Estimates from a network trained on simulations for known or invented materials.

According to ML-DFT-HSE06, La at the Cd position (LaCd) in Ag₂CdSnTeSe₃ [Cm] (remark: further charges may be stable) has a transition level ε(0/+1) measured from the VBM of 0.60 eV.

According to ML-r2SCAN+rVV10 with HSE06 band edges, Si at the Tl position (SiTl) in AgCdTlS₃ [Cm] (remark: further charges may be stable) has a transition level ε(0/+1) measured from the VBM of 0.73 eV.

At the ML-DFT-r2SCAN level, vanadium at the Ti position in TiO₂ [P3₁21] (remark: further charges may be stable) shows a transition level ε(0/+1) measured from the VBM of 3.21 eV.

According to ML-r2SCAN with HSE06 band edges, As vacancy in CdZnAs4 [Cc] (remark: further charges may be stable) has a transition level ε(0/+1) measured from the VBM of 0.70 eV.

According to ML-r2SCAN with HSE06 band edges, Sr at the Ag position (Sr_Ag) in Ag₂V₄O₁₁ [C2/m] (remark: further charges may be stable) has a transition level ε(0/+1) measured from the VBM of 1.92 eV.

According to ML-DFT-HSE06, Sn at the In position (SnIn) in AgZnInTe₃ [Cm] (remark: further charges may be stable) has a transition level ε(0/+1) measured from the VBM of 0.72 eV.

According to ML-r2SCAN+rVV10 with HSE06 band edges, a Se-on-Br antisite defect (SeBr) in GaSeBr [Pnnm] (remark: further charges may be stable) has a transition level ε(0/+1) measured from the VBM of 0.76 eV.

According to ML-DFT-HSE06, Cd on Rb's site in RbCdP3O9 [Pnma] (remark: further charges may be stable) has a transition level ε(0/+1) measured from the VBM of 4.00 eV.